FrLaNb2O7 (P4/mmm)
functional: ML-r²SCAN
me* in the ab plane: 0.34 m_e

CaB2Se4 (Cccm), at 300 K
functional: ML-r²SCAN
median mean free path of heat-carrying phonons: 20.6 nm

ScFeO4 (Pm)
functional: ML-r2SCAN+U shifted to the HSE06 gap
birefringence at a wavelength of 589 nm: 0.83

Sm2TeS2 (R3m)
functional: ML-r2SCAN+rVV10 and r2SCAN
effective d33 along the optimum direction: 9.5 pC/N

Mg4Ag5Ga2 (P2/m)
functional: ML-r²SCAN
λ_dip (reflectance): 635 nm

NbH (P63/mmc)
functional: ML-r²SCAN
maximum plasma frequency: 5.28 eV

Si2O3S (Cm)
functional: ML-r2SCAN+rVV10
zero-point vibrational energy: 93 meV per atom

Y2MnPdO6 (P21/c), at T = 300 K
functional: ML-r2SCAN+U
heat-capacity-weighted phonon–phonon linewidth in per cent of frequency: 2.19